According to ML-r2SCAN meta-GGA, a (-111) slab of Ce<sub>8</sub>CrIn<sub>8</sub>Pd<sub>7</sub> intermetallic (#1) has a work function of 3.43 eV.

At the ML-r2SCAN+U and HSE06 level, Mg<sub>2</sub>PTaO<sub>6</sub> (#1) shows an ε(0) of 12.0.

At the ML-optB86b-vdW level, Ag2Lu4S7 (Cc) shows an E<sub>f</sub> of -1.67 eV atom⁻¹.

At the ML-r2SCAN with HSE06 band edges level, the N<sub>S</sub> defect in keutschite (AgCu<sub>2</sub>AsS<sub>4</sub>) (remark: further charges may be stable) shows a transition level ε(0/−1) measured from the VBM of 0.16 eV.

At the ML-r2SCAN+rVV10 level, PbInTe<sub>2</sub> (lead indium telluride) (#166) shows an estimated VBM–CBM gap of 0.00 eV.

According to ML-HSE06 on a learned potential's paths, O migration by the vacancy mechanism in SrCaLuAlO5 (P212121) (charge: -2, path: the easiest) has a migration energy barrier of 0.63 eV.

According to ML-r2SCAN+rVV10, a (100) slab of BaMgTe<sub>2</sub> (barium magnesium telluride) (#14) has a surface formation energy of 0.43 J m⁻².

According to ML-r2SCAN with HSE06's shift, amorphous SiTeSeS (atomic ratio Si:Te:Se:S = 22:43:13:22) (remark: a learned potential made the glass; this method failed a lab check) has an estimated Tauc bandgap E<sub>g</sub> of 1.00 eV.

According to ML-r2SCAN+rVV10, TcBiClO<sub>5</sub>F<sub>7</sub> (#13) (remark: without LO-TO splitting) has a top zone-centre optical mode of 1363 cm⁻¹.

At the ML-r2SCAN+rVV10 level, Tl<sub>5</sub>In<sub>7</sub>Te<sub>2</sub>Se<sub>7</sub>Br<sub>8</sub> (#35) shows a hole eff. mass of 1.40 mₑ.

According to ML-r2SCAN meta-GGA, a (101) slab of YFe<sub>2</sub>Si<sub>2</sub> (yttrium iron silicide) (#139) has a work function of 3.25 eV.

At the ML-r2SCAN+rVV10 level, tetragonal BiOCl(001) deposited on trigonal SiO<sub>2</sub>(10-10) (remark: this method failed a lab check) shows an interfacial work of separation of 0.99 J m⁻².

At the ML-r2SCAN meta-GGA level, amorphous Al<sub>2</sub>O<sub>3</sub> with a Ni<sub>3</sub>Tc metal gate (remark: a learned potential made the glass) shows an unrelaxed W<sub>ad</sub> of 1.54 J m⁻².

At the ML-DFT (PBEsol) level, a (100) slab of Y<sub>2</sub>ScZr intermetallic (#99) shows a work function of 3.07 eV.

According to ML-r2SCAN with HSE06 band edges, Pa on Al's site in Al8SbAs7 (F-43m) (remark: further charges may be stable) has a transition level ε(0/−1) measured from the VBM of 1.77 eV.

According to ML-r2SCAN meta-GGA, ordered Zn<sub>0.5</sub>Cd<sub>4.5</sub>PdAu<sub>3</sub> (#12) has an estimated VBM–CBM gap of 0.00 eV.